Estimates, from a fitted model

Columns: ML-estimated band gap [eV]; ML-estimated Debye temperature [K]; ML-estimated melting point [kelvins]; ML-estimated highest phonon frequency ω_max [cm⁻¹]; ML-estimated formation enthalpy [eV/atom]
Te0.7Se0.3 = 0.71 154 654 179 -0.03
SrMg2Sn2Te2S4 = 1.73 226 1144 352 -1.13
Cd0.94Zn0.06Te = 1.54 163 1278 163 -0.51
In2Bi3S7I = 1.56 189 1082 302 -0.50
Rb2KGdI6 (P21/c) = 3.29 111 853 154 -1.67
Ba0.03Cs4Hg0.97HSe4O0.5 = 1.78 114 744 1008 -0.98
K2Zn3Te4 = 2.52 169 1102 204 -0.81
La0.03Cd0.97O = 2.62 337 1620 359 -1.39
Mg4InTlSe6 = 2.41 206 1275 323 -1.14
Al2SnGeO6 = 3.92 436 1379 898 -2.57
AsBi3O7 = 3.04 254 1208 836 -1.36
K10Ba9Te14 = 2.85 153 1337 135 -1.62
AgSbO2 = 2.56 208 944 640 -0.99
K1.99Tl0.01CdAu4S4 (Ibam) = 2.47 132 968 336 -0.57
Cs2WO0.36Cl5.64 = 1.32 140 763 516 -1.74
VRuSe = 0.31 342 1607 304 -0.49
Dy2Ru4S2O17 = 1.31 387 1356 1093 -1.89
Zn3Tl2S4 = 2.50 212 1155 350 -0.74
W0.4Te0.6O2 = 3.11 262 1059 904 -1.57
CaBiBrO2 = 3.45 217 1320 571 -2.10
Co4Pb(SbS5)2 (Pbcm) = 0.79 293 1088 408 -0.45
Bi3AsReO9 = 1.81 261 1164 890 -1.44
Ho2Ti2S2O5 = 1.85 407 1965 666 -3.19
BaY1.8La0.2NiO5 = 2.36 388 2240 767 -3.08